Rough figures, taken from calculations and perturbed at random

We ran approximate r²SCAN on Ti migration by the vacancy mechanism in NiSi2 (space group Fm-3m) (fluorite-type, on Ni's site, paired with a vacancy of Ni) (remark: In r2SCAN the search met a form with two or more host atoms on other elements' sites, 1.3 eV under the path's top; The r2SCAN search in 96 sites also met a path whose top is at only about 2.2 eV) and found that its migration barrier at least along [1 0 1] is 3.33 eV.

When N_Se–V_Zn in ZnSe is calculated with approximate HSE06 (remark: N_Se–v_Zn can rearrange into a lower defect), the complex binding energy for N_Se[1-] + V_Zn[2-] ⇌ (N_Se–V_Zn)[3-] (positive = bound) is -1.83 eV.

When migration of the Co interstitial in polar orthorhombic HfO2 (space group #29) (neutral, unpaired electrons: 1) is calculated with approximate r²SCAN, the energy barrier for migration along [0 0 1] is 1.79 eV.

When O_N–V_N in GaN is calculated with approximate HSE06, the ε(2+/1+) − Ev is 2.18 eV.

When Ta on W's site next to a vacancy of W in 2H-WSe2 (space group P63/mmc) is calculated with approximate HSE06 (remark: at or just beyond a band edge in HSE06), the ε(1+/0) − Ev is -0.11 eV.

We ran approximate HSE06 on C on Al's site next to a vacancy of Al in α-Al2O3 (space group R-3c) (remark: v_Al can rearrange into a lower defect) and found that its complex binding energy for C_Al[1+] + V_Al[1-] ⇌ (C_Al–V_Al)[0] (positive = bound) is 1.64 eV.

We ran approximate HSE06 on Al_Si–O_N in β-Si3N4 (remark: the host may rearrange around O_N(0)) and found that its complex binding energy for neutral pair from neutral constituents (positive = bound) is 4.96 eV.

When La_Zr–V_O in ordered Hf0.5Zr0.5O2 (space group #7) (an ordered alloy) is calculated with approximate HSE06, the complex binding energy for La_Zr[1-] + V_O[1+] ⇌ (La_Zr–V_O)[0] (positive = bound) is 1.2 eV.